# Machine-learning estimates for materials that may not exist

| compound | theory | density [g cm⁻³] |
|---|---|---|
| amorphous Si₆₈Ga₁₄Sb₁₁Se₇ | an ML model of a learned potential | 4.15 |
| amorphous GeO₂-MgO (molar ratio 85:15) | an ML model of a learned potential | 3.29 |
| amorphous Si₀.₅₆Al₀.₂₅Ta₀.₁₉O₁.₄₃N₀.₃₆ | an ML model of a learned potential | 3.64 |
| amorphous S92Y6Al2 oxynitride with 23% N | an ML model of a learned potential | 3.14 |
| amorphous Ge22Si21Ga9S41Se7 | an ML model of a learned potential | 2.91 |
| amorphous La38Mn34Al28 oxide | an ML model of a learned potential | 4.63 |
| amorphous Te₄₀Si₂₆Ge₁₇As₁₇ | an ML model of a learned potential | 4.57 |
| amorphous Se86Ta9Al5 oxynitride with 11% N | an ML model of a learned potential | 4.06 |
| amorphous S₂₈Sn₂₂Si₁₉Se₁₈Ga₁₃ | an ML model of a learned potential | 3.85 |
| amorphous Si₀.₆₄Al₀.₃₆O₁.₅₁N₀.₂₁ | an ML model of a learned potential | 2.51 |
| amorphous Te₉₁As₉ | an ML model of a learned potential | 5.81 |
| amorphous SiO₂-Al₂O₃-Y₂O₃ (molar ratio 85.7:9.7:4.6) | an ML model of a learned potential | 2.47 |